Estimated by a model fitted to DFT

Crystal & Space group & Case & Functional & Result \\
\hline
quartz-type GeO2 & - & single Ge atom replacing O in the first coordination shell of substitutional Sn on the Ge site & estimated HSE06 & E_B (neutral) 0.57 eV \\
wurtzite AlN & - & K interstitial next to one P atom in place of a host Al atom & ML-predicted HSE06 & binding energy (positive if they attract) (P_Al(0) + K_i(+1) → P_Al–K_i(+1)) 0.75 eV \\
baddeleyite-type HfO2 & - & nearest-neighbour pair of P substituting for Hf and the Ca-on-Hf substitution & surrogate HSE06 & binding energy (Fermi level at mid-gap) 1.05 eV \\
HfZrO4 & Pc & Y occupying one Hf site and interstitial Li on neighbouring sites, an ordered alloy & estimated HSE06 & binding energy (positive if they attract) (between neutral defects) 4.9 eV \\
4H-SiC & - & F on C's site next to Sb on Si's site & surrogate HSE06 & pair binding energy for a Fermi level at the conduction band's bottom 2.35 eV \\
beta-Ga2O3 & C2/m & substitutional La on the Ga sublattice beside a Ge atom occupying a Ga site & ML-predicted HSE06 & binding energy with the Fermi level at the conduction band's bottom 0.09 eV \\
alpha-Al2O3 & R-3c & N atom at an interstitial site beside a W atom occupying an Al site & surrogate HSE06 & binding energy of the pair in charge state +4 -1.07 eV \\
crystalline InGaZnO4, with Ga and Zn ordered in rows & - & nearest-neighbor pair of an extra, interstitial Co atom and a Cd_Ga substitution & ML-predicted HSE06 & energy released by the reaction Cd_Ga(0) + Co_i(+2) → Cd_Ga–Co_i(+2) 1.05 eV \\
zinc-blende GaAs & - & Si substituting for As immediately neighbouring Te on the As sublattice & ML-HSE06 & reaction energy gain for Si_As(-1) + Te_As(+1) → Si_As–Te_As(0) 0.28 eV \\
sphalerite (ZnS) & - & nearest-neighbour configuration of the C interstitial and the Cl_i defect & ML-HSE06 & binding energy of the complex formed via C_i(+1) + Cl_i(0) → C_i–Cl_i(+1) 1.89 eV \\
α-quartz SiO2 & - & Be at a Si site paired with C replacing a Si atom & ML-estimated HSE06 & binding energy (positive if they attract) (Be_Si(-1) + C_Si(0) → Be_Si–C_Si(-1)) 0.9 eV \\
zinc-blende SiGe & F-43m & Se_Si substitutional defect directly beside interstitial Li, an ordered alloy & ML-predicted HSE06 & energy lowering upon pairing, Se_Si(+2) + Li_i(+1) → Se_Si–Li_i(+3) -0.61 eV \\
monoclinic ZrO2 & - & Ba on Zr's site next to Ca on Zr's site & estimated HSE06 & energy lowering upon pairing, Ba_Zr(0) + Ca_Zr(-2) → Ba_Zr–Ca_Zr(-2) 0.92 eV \\
hexagonal GaN & - & Lu atom occupying a Ga site paired with a Sn atom occupying a Ga site & estimated HSE06 & Fermi-level-dependent binding energy at the valence band's top -0.03 eV \\
diamond cubic Si & Fd-3m & Cr_i-Cu_i pair & ML-HSE06 & fixed-charge binding energy (q = +1) 0.58 eV \\
CuAu-I ordered InGaAs2 & P-4m2 & interstitial Co atom and one Si atom in place of a host As atom on neighbouring sites, an ordered alloy & estimated HSE06 & pair binding energy (Si_As(-1) + Co_i(+1) → Si_As–Co_i(0)) 0.52 eV \\
germanium & - & complex of Te at a Ge site and a N atom at an interstitial site & ML-estimated HSE06 & binding energy associated with Te_Ge(+2) + N_i(-1) → Te_Ge–N_i(+1) 1.09 eV \\
hexagonal BN & - & complex of the H interstitial and the Fe interstitial at nearest-neighbour separation & ML-HSE06 & association energy for Fe_i(+1) + H_i(-1) → Fe_i–H_i(0) 2.4 eV \\
diamond (C) & - & Ru on C's site next to interstitial Cr & estimated HSE06 & binding energy of the complex formed via Ru_C(+1) + Cr_i(+1) → Ru_C–Cr_i(+2) 1.32 eV \\
rutile TiO2 & P42/mnm & single Ga atom replacing Ti directly beside the Ta-on-Ti substitution & estimated HSE06 & binding energy (positive if they attract) (Ga_Ti(-1) + Ta_Ti(+1) → Ga_Ti–Ta_Ti(0)) 0.07 eV \\
zinc-blende ZnSe & - & La on Zn's site next to Ti on Zn's site & ML-HSE06 & fixed-charge binding energy for La_Zn(+1) + Ti_Zn(+2) → La_Zn–Ti_Zn(+3) -0.52 eV \\
β-Si3N4 & - & complex of an extra Be atom between lattice sites and I substituting for N at nearest-neighbour separation & estimated HSE06 & binding energy of the neutral pair 1.08 eV \\
bixbyite In2O3 & - & tellurium in place of one oxygen atom paired with a vacancy on the oxygen site & ML-estimated HSE06 & defect-pair binding energy for Te_O(+6) + v_O(+2) → Te_O–v_O(+8) -2.34 eV \\
zinc-blende GaSb & F-43m & C occupying one Ga site and a single I atom replacing Sb on neighbouring sites & surrogate HSE06 & neutral binding energy 1.18 eV \\
hafnon, HfSiO4 & - & complex of arsenic substituting for oxygen and boron substituting for silicon & ML-predicted HSE06 & binding energy of the complex formed via As_O(+3) + B_Si(0) → As_O–B_Si(+3) 4.44 eV \\
cubic Y2O3 & Ia-3 & substitutional Ca on the Y site in the first coordination shell of a single S atom replacing O & surrogate HSE06 & binding energy (positive if they attract) (Ca_Y(-1) + S_O(+4) → Ca_Y–S_O(+3)) 1.94 eV \\